Neural-network predictions for materials that may not exist:

According to ML-r²SCAN, the (210) facet of Mo3Ti (Pm-3n, #223) has a work function φ of 4.19 eV.

According to ML-r²SCAN, the (112) facet of ScTi3Rh4 (P4/mmm, #123) has a work function φ of 4.03 eV.

According to ML-r²SCAN, the (20-21) facet of In3GaSi2Mo6 (P-62m, #189) has a work function φ of 4.35 eV.

At the ML-r²SCAN level, the (103) surface of ScNi2Si2 (I4/mmm) shows a work function φ of 4.43 eV.

According to ML-r²SCAN, the (11-22) facet of Mn2PAu3 (P3112, #151) has a work function φ of 4.62 eV.

At the ML-r²SCAN level, the (001) facet of LaCoSn (P2/m, #10) shows a work function φ of 2.73 eV.

At the ML-r²SCAN level, the (123) surface of YZr2C3 (Immm) shows a work function φ of 3.72 eV.

According to ML-r²SCAN, the (001) facet of Mg4Rh3Ni (I4/mmm, #139) has a work function φ of 3.92 eV.

At the ML-r²SCAN level, the (123) surface of VW4Mo3 (Immm) shows a work function φ of 4.69 eV.

At the ML-r²SCAN level, the (001) facet of Sr2ZnReO6 (I4/m, #87) shows a work function φ of 2.41 eV.

At the ML-r²SCAN level, the (10-11) facet of Rh2LiSn (R-3m, #166) shows a work function φ of 3.74 eV.

According to ML-r²SCAN, the (221) facet of Ni3Zn (Pm-3m, #221) has a work function φ of 4.55 eV.